Surrogate-model predictions

According to ML-r2SCAN+rVV10, Fm-3m Co2FeAl(110) on Fm-3m Pt(111) has a work of separation W_sep of 4.7 J m-2.
According to ML-r2SCAN+rVV10, HfB₂(10-11) [P6/mmm] on Zr(0001) [P6₃/mmc] has a work of separation W_sep of 4.4 J m-2.
At the ML-r2SCAN+rVV10 level, a CuZn(110)/V-terminated V₂AlC(0001) stack (remark: this method has passed no lab check, and failed one on pairs that react) shows a work of separation W_sep of 4.1 J m-2.
At the ML-r2SCAN+rVV10 level, I4/mcm Zr2Ni(101) on P4/mmm CuAu(101) shows a work of separation W_sep of 3.5 J m-2.
According to ML-r2SCAN+rVV10, TaIr₃(110) [Pm-3m] on Sc₂C(01-11) [P-3m1] has a work of separation W_sep of 4.1 J m-2.
At the ML-r2SCAN+rVV10 level, Ta₄AlC₃(0001) [P6₃/mmc] on CaMg₂Sb₂(10-11) [P-3m1] (remark: this method failed a lab check: work of separation) shows a work of separation W_sep of 1.8 J m-2.
According to ML-r2SCAN+rVV10, Ir₄Si₅(100) [P2₁/m] on SrMg₂N₂(0001) [P-3m1] (remark: this method failed a lab check: work of separation) has a work of separation W_sep of 2.5 J m-2.
According to ML-r2SCAN+rVV10, Sr₄As₂O(001) [I4/mmm] on Ba₂ZnAs₂(010) [Ibam] has a work of separation W_sep of 1.1 J m-2.
At the ML-r2SCAN+rVV10 level, YH₂(111) [Fm-3m] on RuSb₂(110) [Pnnm] (remark: this method failed a lab check: work of separation) shows a work of separation W_sep of 1.4 J m-2.
According to ML-r2SCAN+rVV10, LaS(100) [Fm-3m] on Ti₂GaN(0001) [P6₃/mmc] has a work of separation W_sep of 2.1 J m-2.
At the ML-r2SCAN+rVV10 level, an Os(0001)/Hf-terminated HfB₂(0001) stack (remark: this method has passed no lab check, and failed one on pairs that react) shows a work of separation W_sep of 5.9 J m-2.
According to ML-r2SCAN+rVV10, Im-3m Fe(110) on Fd-3m NdPt2(110) has a work of separation W_sep of 3.3 J m-2.
At the ML-r2SCAN+rVV10 level, Cu₂CdGeSe₄(001) [I-42m] on CuGaO₂(01-12) [R-3m] shows a work of separation W_sep of 0.6 J m-2.
According to ML-r2SCAN+rVV10, Pm-3n Nb3Pt(100) on Im-3m W(110) has a work of separation W_sep of 5.3 J m-2.
According to ML-r2SCAN+rVV10, Fm-3m SrF2(110) on Amm2 BaTiO3(100) has a work of separation W_sep of 1.4 J m-2.
At the ML-r2SCAN+rVV10 level, Nb₃Se₄(10-10) [P6₃/m] on Ni₃Se₂(01-12) [R32] shows a work of separation W_sep of 1 J m-2.